In0.3125Al0.1875Ga0.5Sb/AlAs0.875P0.125 on In0.5Al0.5P(001) by ML-HSE06+SOC (remark: this method failed a lab check) -> valence band offset of In0.3125Al0.1875Ga0.5Sb with respect to AlAs0.875P0.125 1.76 eV
Cd0.8125Mg0.1875S0.375Se0.625/In0.75Al0.25As0.875Sb0.125, (001) orientation, at the in-plane lattice constant of InP by ML-HSE06+SOC (remark: this method failed a lab check) -> valence band offset of Cd0.8125Mg0.1875S0.375Se0.625 with respect to In0.75Al0.25As0.875Sb0.125 -1.26 eV
Ga0.75In0.25P/In0.125Al0.1875Ga0.6875As0.75Sb0.25, (001) orientation, at the in-plane lattice constant of AlAs by ML-HSE06+SOC (remark: this method failed a lab check) -> valence band offset of In0.25Ga0.75P with respect to In0.125Al0.1875Ga0.6875As0.75Sb0.25 -0.69 eV
Al0.0625Ga0.9375As/GaAs0.6875P0.3125 on Ge(001) by ML-HSE06+SOC (remark: this method failed a lab check) -> valence band offset of Al0.0625Ga0.9375As with respect to GaAs0.6875P0.3125 0.03 eV
GaSb0.375As0.625/Ga0.4375Al0.5625P, (110) orientation, at the in-plane lattice constant of Ge by ML-HSE06+SOC (remark: this method failed a lab check) -> valence band offset of GaAs0.625Sb0.375 with respect to Al0.5625Ga0.4375P 1.26 eV
GaP0.625As0.375/AlSb0.25P0.75, (001) orientation, at the in-plane lattice constant of GaAs by ML-HSE06+SOC (remark: this method failed a lab check) -> valence band offset of GaAs0.375P0.625 with respect to AlP0.75Sb0.25 0.17 eV
InAs/Ga0.6875In0.3125As, (001) orientation, at the in-plane lattice constant of In0.375Al0.625As by ML-HSE06+SOC (remark: this method failed a lab check) -> valence band offset of InAs with respect to In0.3125Ga0.6875As 0.17 eV
Si0.21875Ge0.78125/Si0.9375Ge0.0625 on Ge(110) by ML-HSE06+SOC (remark: this method failed a lab check) -> valence band offset of Si0.21875Ge0.78125 with respect to Si0.9375Ge0.0625 0.38 eV